Predictions of a model fitted to DFT for materials that may not exist.

With ML-r2SCAN meta-GGA, we obtain for Ca3Y11HfIn8Ag [P-31m] an E$_{f}$ of -0.5 eV/atom.